Crystal  Space group  Case  Theory  Result
C18H6Ag2N14  P2_1/c, #14  -  ML-DFT (r2SCAN)  isotope-pure κ_ph at T = 300 K, averaged over directions (BTE, r2SCAN) 1.01 W/(m·K)
SrSmCuS3  Pnma  at 300 K  ML-DFT (r2SCAN)  monoisotopic lattice thermal conductivity 2.10 W/(m·K)
BaCuScSeS2  Cmcm  at 300 K  ML-r2SCAN+rVV10  monoisotopic lattice thermal conductivity 3.14 W/(m·K)
BeGe2SiTe4  C2/c, #15  -  ML-r2SCAN+rVV10  isotope-pure κ_ph at T = 300 K, averaged over directions (BTE, r2SCAN) 2.01 W/(m·K)
Be3GeP2S2  P-4m2, #115  temperature: 300  ML-r2SCAN+rVV10  isotope-pure κ_ph at T = 300 K, averaged over directions (BTE, r2SCAN) 86 W/(m·K)
Ca3TeSe2  P-3m1  -  ML-DFT (r2SCAN)  isotope-pure κ_ph at T = 300 K, averaged over directions (BTE, r2SCAN) 7.3 W/(m·K)
In2GaVO6 (indium gallium vanadium oxide)  P2_1/m, #11  300 K  ML-r2SCAN+U  monoisotopic lattice thermal conductivity 8.4 W/(m·K)
CaLaAgTe3 (calcium lanthanum silver telluride)  P2_1/m, #11  300 K  ML-r2SCAN+rVV10  monoisotopic lattice thermal conductivity 1.27 W/(m·K)
Bi2Cs2KNbO12V2  C2/c, #15  temperature: 300  ML-DFT (r2SCAN)  isotope-pure κ_ph at T = 300 K, averaged over directions (BTE, r2SCAN) 0.83 W/(m·K)
ZrMoO4 (zirconium molybdenum oxide)  P-3, #147  300 K  ML-r2SCAN+U  monoisotopic lattice thermal conductivity 11.4 W/(m·K)
Al2GeTe  I-42d, #122  temperature: 300  ML-DFT (r2SCAN)  isotope-pure κ_ph at T = 300 K, averaged over directions (BTE, r2SCAN) 24.6 W/(m·K)
PrLaHf2O7  Cc  temperature: 300  ML-DFT (r2SCAN)  isotope-pure κ_ph at T = 300 K, averaged over directions (BTE, r2SCAN) 1.89 W/(m·K)
AsBa3InMg2N5Sb  Pmn2_1, #31  -  ML-DFT (r2SCAN)  isotope-pure κ_ph at T = 300 K, averaged over directions (BTE, r2SCAN) 2.94 W/(m·K)
Sr3Mg2Po5  R3  -  ML-r2SCAN+rVV10  isotope-pure κ_ph at T = 300 K, averaged over directions (BTE, r2SCAN) 0.88 W/(m·K)
Al2IInLu4O10  C2, #5  300 K  ML-r2SCAN+rVV10  monoisotopic lattice thermal conductivity 5.3 W/(m·K)
brown phase BaCuNd2O5  -  300 K  ML-r2SCAN+U  monoisotopic lattice thermal conductivity 3.7 W/(m·K)